Neural-network predictions for possibly hypothetical materials:

Task: estimate the ML-r²SCAN and r²SCAN+rVV10 result for SrTe2Zn in I-42d.
Answer: ion-clamped dielectric constant 6.5

Q: What does ML-DFT-HSE06 give for Ca3GaO3Sb in P6_3/mmc?
A: The ion-clamped dielectric constant is 5.6.

Task: estimate the ML-DFT-r2SCAN result for ordered K0.5Rb0.5SbSe2 in P1.
Answer: ion-clamped dielectric constant 5.6

Task: estimate the ML-DFT-HSE06 result for F5GaSn in C2/c.
Answer: ion-clamped dielectric constant 2.6

Q: What does ML-DFT-r2SCAN give for ordered Si0.75Sn0.25O2 in Immm?
A: The electronic contribution to the dielectric constant from r2SCAN is 3.5.

Q: What does ML-DFT-HSE06 give for BiCaO5P in P-1?
A: The ion-clamped dielectric constant is 3.4.

Q: What does ML-DFT-HSE06 give for BeCoMgN2 in I4/mcm?
A: The ion-clamped dielectric constant is 6.9.

Task: estimate the ML-DFT-r2SCAN result for HgS4SrZn2 in I-42m.
Answer: electronic contribution to the dielectric constant from r2SCAN 5.9

Q: What does ML-r²SCANh give for ScTe4V in I4_1/amd?
A: The ion-clamped dielectric constant is 15.

Task: estimate the ML-DFT-r2SCAN result for CsO3Sb in P2_1/c.
Answer: electronic contribution to the dielectric constant from r2SCAN 3.0

Q: What does ML-DFT-r2SCAN give for B2KNbO6 in R-3?
A: The electronic contribution to the dielectric constant from r2SCAN is 3.3.

Task: estimate the ML-DFT-r2SCAN result for Sr(SIrN)2 in C2/c.
Answer: electronic contribution to the dielectric constant from r2SCAN 11

Q: What does ML-r²SCAN and HSE06 give for FeLi3N2 in Ibam?
A: The ion-clamped dielectric constant is 5.4.

Task: estimate the ML-DFT-HSE06 result for AgCoF6Ir in P-31c.
Answer: ion-clamped dielectric constant 2.6

Task: estimate the ML-DFT-HSE06 result for Sr23PdNb4O32 in Cm.
Answer: ion-clamped dielectric constant 3.7

Q: What does ML-HSE06, on the structure from r²SCAN give for Ba2InS6U in P2_1/c?
A: The ion-clamped dielectric constant is 6.1.

Q: What does ML-r²SCAN+U and HSE06 give for LaSe8Th2V in R3?
A: The ion-clamped dielectric constant is 10.

Task: estimate the ML-DFT-HSE06 result for MoO6Sn2 in C2/c.
Answer: ion-clamped dielectric constant 5.0

Q: What does ML-r²SCAN+U and HSE06 give for As2Cu3H2O12Si2 in C2/c?
A: The ion-clamped dielectric constant is 3.1.

Task: estimate the ML-DFT-HSE06 result for Sr9AsP2N3 in P4/mbm.
Answer: ion-clamped dielectric constant 6.9

Q: What does ML-DFT-HSE06 give for Li2B2TeSe3 in P21?
A: The ion-clamped dielectric constant is 5.7.

Q: What does ML-DFT-HSE06 give for H2LiO4P in Pna2_1?
A: The ion-clamped dielectric constant is 2.2.

Task: estimate the ML-DFT-HSE06 result for CoF10MnMo2 in P-1.
Answer: ion-clamped dielectric constant 2.5

Task: estimate the ML-r²SCAN and HSE06 result for Lu3O24Y13 in C2.
Answer: ion-clamped dielectric constant 3.6